Machine-learning estimates, not calculations

diamond cubic Si in Fd-3m, Au_Si-O_Si pair | estimated HSE06 | binding energy of the -1 complex: 1.99 eV
4H-carborundum, vanadium hopping between interstitial positions, net charge 0 | surrogate DFT (r2SCAN) | migration barrier: 2.73 eV